Calculated results with some random noise added

{"formula": "molybdenite (molybdenum(IV) sulfide)", "sg": "P63/mmc", "case": "P_S-V_S complex", "xc": "approximate HSE06", "acceptor ionization energy (0/-) [eV]": -0.26}
{"formula": "wurtzite AlN", "sg": "P63mc", "case": "B on Al's site next to interstitial H", "xc": "approximate HSE06", "(+/-) transition level above the valence band [eV]": 4.07}
{"formula": "bixbyite yttrium(III) oxide", "case": "Ca_Y-Ge_Y complex", "xc": "approximate HSE06", "(2+/+) double donor level above the valence band [eV]": 0.25}
{"formula": "wurtzite gallium mononitride", "case": "Sc_Ga-N_i complex", "xc": "approximate HSE06", "(2+/+) double donor level above the valence band [eV]": 0.59}
{"formula": "monoclinic hafnium dioxide", "case": "S_O-Sn_Hf complex", "xc": "approximate HSE06", "remark": "a level of S_O–Sn_Hf may be missing", "(4+/2+) transition level above the valence band [eV]": 1.18}
{"formula": "β-trisilicon tetranitride", "case": "P_Si-Ti_Si complex", "xc": "approximate HSE06", "(0/2-) transition level above the valence band [eV]": 4.82}
{"formula": "CaF2", "sg": "Fm-3m", "case": "Y on Ca's site next to interstitial H", "xc": "approximate HSE06", "remark": "the host may rearrange around Y_Ca–H_i(-1)", "acceptor ionization energy (0/-) [eV]": 9.35}
{"formula": "cubic indium sesquioxide", "case": "C_O-Ge_In complex", "xc": "approximate HSE06", "remark": "the host may rearrange around C_O–Ge_In(+5); C_O–Ge_In(+5) may not be converged", "(5+/3+) transition level above the valence band [eV]": 1.24}
{"formula": "hexagonal La2O3", "sg": "P-3m1", "case": "Sr on La's site next to Zr on La's site", "xc": "approximate HSE06", "remark": "the host may rearrange around Sr_La–Zr_La(+1)", "(+/0) donor level above the valence band [eV]": 0.75}
{"formula": "alpha-aluminium oxide", "sg": "R-3c", "case": "La_Al-Ti_Al complex", "xc": "approximate HSE06", "(-/2-) double acceptor level above the valence band [eV]": 7.5}
{"formula": "monoclinic zirconium oxide", "sg": "P21/c", "case": "Al_Zr-F_O complex", "xc": "approximate HSE06", "(+/0) donor level above the valence band [eV]": 0.67}
{"formula": "C", "sg": "Fd-3m", "case": "Al on C's site next to a vacancy of C", "xc": "approximate HSE06", "remark": "Al_C–v_C(-3) may not be converged", "(2-/3-) triple acceptor level above the valence band [eV]": 3.82}
{"formula": "zincblende gallium monophosphide", "case": "O_P center", "xc": "approximate HSE06", "acceptor ionization energy (0/-) [eV]": 2.01}
{"formula": "Si2N2O", "sg": "Cmc21", "case": "Al on Si's site next to a vacancy of N", "xc": "approximate HSE06", "remark": "Al_Si–v_N can rearrange into a lower defect", "acceptor ionization energy (0/-) [eV]": 4.13}
{"formula": "diamond cubic elemental silicon", "case": "Au_Si-Cr_i complex", "xc": "approximate HSE06", "(+/0) donor level above the valence band [eV]": -0.16}
{"formula": "alpha-quartz SiO2", "sg": "P3221", "case": "interstitial K", "xc": "approximate HSE06", "remark": "the host may rearrange around K_i(-1)", "(+/-) transition level above the valence band [eV]": 6.45}
{"formula": "beta-carborundum", "case": "C_Si-V_Si complex", "xc": "approximate HSE06", "remark": "C_Si–v_Si can rearrange into a lower defect", "acceptor ionization energy (0/-) [eV]": 1.79}
{"formula": "2H-tungsten(IV) selenide", "sg": "P63/mmc", "case": "Re_W center", "xc": "approximate HSE06", "remark": "the donor level of Re_W is probably too deep", "(+/0) donor level above the valence band [eV]": 1.26}
{"formula": "zincblende boron nitride", "case": "C_N-V_B complex", "xc": "approximate HSE06", "remark": "C_N–v_B can rearrange into a lower defect", "(-/2-) double acceptor level above the valence band [eV]": 2.46}
{"formula": "indium gallium zinc oxide", "sg": "P2/m", "case": "W_In-F_i complex, ordered alloy phase", "xc": "approximate HSE06", "(2+/+) double donor level above the valence band [eV]": 2.31}
{"formula": "zincblende gallium monoarsenide", "sg": "F-43m", "case": "Ga_As-Ga_As complex", "xc": "approximate HSE06", "(-/2-) double acceptor level above the valence band [eV]": 0.5}
{"formula": "rutile tin(IV) oxide", "sg": "P42/mnm", "case": "Al_Sn-F_O complex", "xc": "approximate HSE06", "(+/0) donor level above the valence band [eV]": 0.73}
{"formula": "cubic boron monoarsenide", "case": "As_B-As_B complex", "xc": "approximate HSE06", "remark": "at or just beyond a band edge in HSE06", "acceptor ionization energy (0/-) [eV]": 1.68}
{"formula": "wurtzite ZnO", "sg": "P63mc", "case": "Ag on Zn's site next to F on O's site", "xc": "approximate HSE06", "(+/0) donor level above the valence band [eV]": 0.97}
{"formula": "2H-tungsten(IV) sulfide", "sg": "P63/mmc", "case": "V_S-V_W complex", "xc": "approximate HSE06", "remark": "a lower state of v_S–v_W(-1) may be missing", "(-/2-) double acceptor level above the valence band [eV]": 0.48}
{"formula": "beta-gallia", "case": "V_Ga-V_O complex", "xc": "approximate HSE06", "remark": "v_Ga–v_O can rearrange into a lower defect; at or just beyond a band edge in HSE06", "(-/3-) transition level above the valence band [eV]": 4.63}
{"formula": "hafnium zirconate", "sg": "Pc", "case": "Al_Hf-W_Hf complex, ordered alloy phase", "xc": "approximate HSE06", "(+/0) donor level above the valence band [eV]": 3.47}
{"formula": "quartz-type germanium oxide", "case": "N_O-H_i complex", "xc": "approximate HSE06", "(2+/+) double donor level above the valence band [eV]": -0.25}
{"formula": "cubic indium monophosphide", "sg": "F-43m", "case": "Cd_In-P_In complex", "xc": "approximate HSE06", "acceptor ionization energy (0/-) [eV]": 1.27}
{"formula": "rutile titanium(IV) oxide", "case": "Al_Ti-V_O complex", "xc": "approximate HSE06", "remark": "sensitive to the host's soft mode", "(2+/+) double donor level above the valence band [eV]": 0.38}
{"formula": "rhombohedral lanthanum aluminum oxide", "case": "V_O-V_O complex", "xc": "approximate HSE06", "(4+/2+) transition level above the valence band [eV]": 3.69}